Machine-learning estimates, not calculations

tetragonal SrTiO3, (C_O–B_Sr) defect complex / ML-DFT-HSE06 / association energy (positive if bound) for neutral pair from neutral constituents 1.86 eV
monoclinic HfO2 (P21/c), P on Hf's site next to Ta on Hf's site / ML-DFT-HSE06 (remark: shallow levels aren't counted) / E(2+/0) - E_VBM 3.91 eV